Bi15CCs3Sc3Y12 (space group #148); ML-DFT (PBEsol); E_f -0.8 eV/atom
C4H8N16O2 (space group #2); ML-r2SCAN+rVV10; E_f 0.0 eV/atom